Estimates for ideal, clean interfaces

- R-3m RbDyS2(0001) on I4/mmm Bi2O2Se(112): ML-predicted r²SCAN+rVV10 interfacial work of separation 0.4 J/m²
- C2/m CoGe(001) on I4/mmm Y2BiO2(001): ML-predicted r²SCAN+rVV10 interfacial work of separation 2.6 J/m²
- NaCl(100) on a Bi₂In₄S₉(100) substrate: ML-predicted r²SCAN+rVV10 interfacial work of separation 0.2 J/m²
- I4/mmm NbGa3(101) on Pm-3m ZrRh3(100): ML-predicted r²SCAN+rVV10 interfacial work of separation 4.3 J/m²
- TiB(001) on a Mo₃Al₂C(100) substrate: ML-predicted r²SCAN+rVV10 interfacial work of separation 5.1 J/m²
- Ni₃P(100) on a CoSi(110) substrate: ML-predicted r²SCAN+rVV10 interfacial work of separation 3.4 J/m²
- Fm-3m Ag(110) on P4/mbm Nb3Si2(100): ML-predicted r²SCAN+rVV10 interfacial work of separation 2.5 J/m²
- I4/mcm Mo5Si3(110) on Pnma Sn2S3(001): ML-predicted r²SCAN+rVV10 (remark: this method failed a lab check: work of separation) interfacial work of separation 2.1 J/m²
- HfB₂(101̄1) on a Ta₂Se(001) substrate: ML-predicted r²SCAN+rVV10 interfacial work of separation 0.9 J/m²
- Im-3m Li(111) on Fm-3m Pt(100): ML-predicted r²SCAN+rVV10 interfacial work of separation 4.1 J/m²
- ZrCoBi(100) on a Ba₂ZrO₄(001) substrate: ML-predicted r²SCAN+rVV10 interfacial work of separation 1.4 J/m²
- IrAs₃(110) on a Ta₂O₅(111) substrate: ML-predicted r²SCAN+rVV10 interfacial work of separation 0.9 J/m²
- Pm-3m VIr3(100) on Im-3m Fe(110): ML-predicted r²SCAN+rVV10 interfacial work of separation 5.8 J/m²
- film of CuPd(110) on ZrN(110): ML-predicted r²SCAN+rVV10 (remark: this method has passed no lab check, and failed one on pairs that react) interfacial work of separation 3.4 J/m²
- Fm-3m Rh(111) on Fm-3m K2SiF6(111): ML-predicted r²SCAN+rVV10 (remark: this method failed a lab check: work of separation) interfacial work of separation 0.3 J/m²
- TmTl(111) on a Cu₃Au(100) substrate: ML-predicted r²SCAN+rVV10 interfacial work of separation 2.6 J/m²
- Pt(111) on a BaBr₂(100) substrate: ML-predicted r²SCAN+rVV10 (remark: this method failed a lab check: work of separation) interfacial work of separation 0.7 J/m²
- rhombohedral MoS₂(0001) on an AlF₃(112̄0) substrate: ML-predicted r²SCAN+rVV10 interfacial work of separation 0.2 J/m²
- PtSi(101) on a SrCaGe(001) substrate: ML-predicted r²SCAN+rVV10 (remark: this method failed a lab check: work of separation) interfacial work of separation 2 J/m²
- P63/mcm Ti5Si3(10-10) on Fm-3m Ag(111): ML-predicted r²SCAN+rVV10 interfacial work of separation 2.8 J/m²
- PbI₂(0001) [4H polytype] on a La₃TaO₇(110) substrate: ML-predicted r²SCAN+rVV10 interfacial work of separation 0.4 J/m²
- film of Mo(110) on HfSi(111): ML-predicted r²SCAN+rVV10 (remark: this method has passed no lab check, and failed one on pairs that react) interfacial work of separation 4.3 J/m²
- R-3m CdCN2(01-12) on I41/a CaZnF4(001): ML-predicted r²SCAN+rVV10 interfacial work of separation 0.6 J/m²
- C2/m TaTe2(20-1) on Pbam Y4C5(010): ML-predicted r²SCAN+rVV10 interfacial work of separation 1.5 J/m²